Calculated results with some random noise added

Formula; Space group; Case; Functional; Remark; Result
alpha-aluminum oxide; R-3c; F_O-O_i pair; approximate HSE06; "the host may rearrange around F_O–O_i(+2); the host may rearrange around F_O–O_i(+1)"; (+2/+1) defect level above the top of the valence band 0.72 eV
HZO; Pc; Al_Hf-H_i pair, alloy in an ordered configuration; approximate HSE06; -; (+1/0) defect level above the top of the valence band 0.88 eV
monoclinic ZrO2; P21/c; Ge on Zr's site next to N on O's site; approximate HSE06; -; (+1/-1) defect level above the top of the valence band 2.33 eV
β-gallium(III) oxide; -; interstitial P diffusion, q=+5; approximate r²SCAN; In r2SCAN a form with the displaced host atom further from the guest, or the host further rearranged, lies up to 0.2 eV below the lowest compact form; migration barrier height along [0 1 0] 2.57 eV